Read every value below as a machine-learned estimate of what the stated method would give, not as a calculation or measurement. Some random noise has been added.

For the Sn_Ge substitutional defect where NiGe meets Ge(111) (remark: an idealized interface), the segregation energy (dopant energy at the best interface site minus that inside the semiconductor) expected from ML-estimated r2SCAN is -0.3 eV.
The interface segregation energy (lowest-energy interface site minus semiconductor bulk site) for Mn at an interstitial site at the interface of Si(001) with an overlayer of ErAs (remark: an idealized interface), according to ML-estimated r2SCAN, is -1.90 eV.
The ML-estimated r2SCAN result for the interfacial segregation energy (energy at the preferred interface site, taking the semiconductor interior as zero) of As on a host lattice site at the interface of PtGe2 (CaCl2 type) on Ge(111) (remark: an idealized interface) is -1.07 eV.
ML-estimated r2SCAN predicts the segregation energy (dopant energy at the best interface site minus that inside the semiconductor) for one Ti atom in an interstitial position at an interface site in the LaCu2 (relaxed from COD 1524225)/Si(111) stack (remark: an idealized interface) to be -0.7 eV.
The ML-estimated r2SCAN result for the segregation energy (minimum dopant energy over interface sites minus its energy within the semiconductor) of a substitutional As atom at the interface of NiSi on Ge(111) (remark: an idealized interface) is -1.0 eV.
Estimated segregation energy (best interface site versus semiconductor bulk, negative values favour pile-up) for the Sr (fcc)/Si(001) interface with a single H interstitial (remark: an idealized interface) (ML-estimated r2SCAN): -1.53 eV.
With exchange and correlation described by ML-estimated r2SCAN, the segregation energy (negative when the best interface site is more stable than a site inside the semiconductor) for the Zr_i defect at the plane of contact between ErSi and Si(110) (remark: an idealized interface) is about -1.15 eV.
ML-estimated r2SCAN | an interstitial Na atom at the interface of Zn on Si(110) (remark: an idealized interface) | segregation energy (negative when the best interface site is more stable than a site inside the semiconductor) | -1.0 eV
According to ML-estimated r2SCAN, the interface segregation energy (lowest-energy interface site minus semiconductor bulk site) for the Cl interstitial at the interface of amorphous SiO1.22N0.52 on SiGe(001) (remark: an idealized interface; a learned potential made the glass) equals -3.0 eV.
With ML-estimated r2SCAN, the bulk-to-interface transfer energy (dopant energy at the best interface site minus that in the semiconductor) for Zn occupying one Si site at the interface of SiGe(001) with an overlayer of amorphous Ti0.8B0.2O1.63N0.18 (remark: an idealized interface; a learned potential made the glass) is 0.0 eV.
If ML-estimated r2SCAN is used for one Nb atom in an interstitial position at the plane of contact between AgZn and Si(111) (remark: an idealized interface), the resulting segregation energy (negative when the best interface site is more stable than a site inside the semiconductor) is -2.07 eV.
Modelling a single B atom replacing Ge in the interfacial region of Ru (hcp)/Ge(110) (remark: an idealized interface) with ML-estimated r2SCAN, one finds that the dopant segregation energy is -1.0 eV.
ML-estimated r2SCAN predicts the segregation energy per dopant atom for a single Co interstitial at the interface that Si(001) forms with Ni4B3 (remark: an idealized interface) to be about -2.70 eV.
For the solute segregation energy (energy with the dopant at its preferred interface site less that with it in the semiconductor) for substitutional S on the Si site at the interface of Si(111) with an overlayer of Pt2Si (remark: an idealized interface), the ML-estimated r2SCAN value is -1.67 eV.
We report the ML-estimated r2SCAN interfacial segregation energy (energy at the preferred interface site, taking the semiconductor interior as zero) for a single Au interstitial located at the SiGe(110)/Re (hcp) boundary (remark: an idealized interface) as -2.3 eV.
